Neural-network predictions for materials that may not exist (not simulated directly)

Calculations on the tetragonal Sr3Ti2O7(001)/monoclinic HfZrO4(102) [ferroelectric hafnia (210)] heterojunction with ML-r2SCAN+rVV10 with HSE06 band edges yield a valence offset (film less substrate) of 0.35 eV. With ML-RPBE, we obtain for Bi4Cu3Nd3(10-1) surface (P-1) an adsorption energy of C by RPBE of 3.46 eV. Calculations on As7BeLu2Zr4 (Pm) with ML-r2SCAN yield a shear modulus of 66 GPa. Calculations on a-SnWZnOx (Sn:W:Zn = 41:33:26) with ML-r2SCAN+rVV10 (remark: a learned potential made the glass) yield a density of 6.36 g/cm³.